According to ML-HSE06 + SOC, the GaSb–Ga<sub>0.625</sub>In<sub>0.375</sub>Sb heterointerface grown on InAs(001) (remark: this method failed a lab check) has a ΔE<sub>v</sub> (GaSb relative to In<sub>0.375</sub>Ga<sub>0.625</sub>Sb) of -0.1 eV.
According to ML-r2SCAN, Al<sub>6</sub>PdY [P4/mmm, #123] has a formation energy per atom of -0.5 eV/atom.
According to ML-r2SCAN+rVV10, the (110) surface of Sc6In2FeSe9 [Fmmm] has a workfunction of 3.9 eV.
At the ML-r2SCAN+rVV10 with HSE06 band edges level, the Fe(110)–fluorite-structured SrF<sub>2</sub>(110) interface shows a Φ<sub>Bn</sub> of 3.2 eV.
At the ML-r2SCAN level, lanthanum(III) molybdate [C2/c, #15] shows an average electron effective mass of 4 m0.
At the ML-HSE06, on the structure from r2SCANh level, O<sub>8</sub>SnTi<sub>3</sub> [Cmmm, #65] shows an ε<sub>∞</sub> (HSE06) of 5.4.
At the ML-r2SCAN level, the (01-12) surface of Fr6SrGe2 [R-3m] shows a workfunction of 1.7 eV.
At the ML-HSE06 level, Cs4CdSnIn2Te2 [Pccm] shows a predicted bandgap of 0.9 eV.